Estimates for ideal, clean interfaces

TaN(10-11) (P-6m2) grown on MgSc2S4(110)
functional: surrogate r2SCAN+rVV10
remark: this method failed a lab check: work of separation
work of separation: 1.86 J m⁻²

CaMg2N2(10-11) grown on KN3(112)
functional: surrogate r2SCAN+rVV10
work of separation: 0.49 J m⁻²

MoO3(100) grown on cubic CuI(100)
functional: surrogate r2SCAN+rVV10
work of separation: 0.33 J m⁻²

P4/nmm LaOF(100) on F-43m CdS(110)
functional: surrogate r2SCAN+rVV10
work of separation: 1.17 J m⁻²

Sc3InN(100) grown on PtSe2(0001)
functional: surrogate r2SCAN+rVV10
work of separation: 1.95 J m⁻²

Pm-3m VTc(100) on Im-3m Ra(100)
functional: surrogate r2SCAN+rVV10
work of separation: 1.57 J m⁻²

Fd-3m LuIr2(111) on P6/mmm ScB2(10-11)
functional: surrogate r2SCAN+rVV10
work of separation: 4.27 J m⁻²

CuCrO2(1-102) grown on MgO(100)
functional: surrogate r2SCAN+rVV10
work of separation: 1.65 J m⁻²

CuAu(101) on Pd2Si(11−21) (Fe2P structure)
functional: surrogate r2SCAN+rVV10
remark: this method has passed no lab check, and failed one on pairs that react
work of separation: 2.66 J m⁻²

trigonal La2O3(0001) grown on monoclinic BiVO4(110)
functional: surrogate r2SCAN+rVV10
work of separation: 0.9 J m⁻²

Al(100) grown on TiO(001)
functional: surrogate r2SCAN+rVV10
work of separation: 1.82 J m⁻²

Re(10-11) grown on Zr3Te(100)
functional: surrogate r2SCAN+rVV10
work of separation: 3.73 J m⁻²

Pm-3m TaIr3(111) on Cmcm BaPd(010)
functional: surrogate r2SCAN+rVV10
work of separation: 2.11 J m⁻²

CrB4(001) grown on Li2CN2(101)
functional: surrogate r2SCAN+rVV10
remark: this method failed a lab check: work of separation
work of separation: 0.91 J m⁻²

Ce(111) deposited on Ta3N5(110)
functional: surrogate r2SCAN+rVV10
remark: this method failed its lab check
work of separation: 2.87 J m⁻²

Ta2C(0001) grown on Ta5B6(010)
functional: surrogate r2SCAN+rVV10
work of separation: 6.53 J m⁻²